Machine-learning estimates, not calculations

We ran ML-HSE06 on a complex of an iron interstitial and a silicon-on-hafnium substitution in baddeleyite-type HfO2 and found that its association energy (Fermi level at the conduction band minimum, energy released on pairing) is 0.74 eV.

We ran ML-r2SCAN on arsenic hopping between interstitial positions in 4H-SiC (+2 charge state) and found that its migration barrier is 2.25 eV.

We ran surrogate HSE06 on a complex of a beryllium interstitial and a sulfur-on-nitrogen substitution in AlN and found that its association energy (neutral defects, energy released on pairing) is 0.44 eV.

We ran ML-HSE06 on interstitial Cu next to interstitial Li in α-quartz SiO2 (P3221) (remark: shallow levels aren't counted) and found that its (3+/2+) level relative to the valence band maximum is 0.89 eV.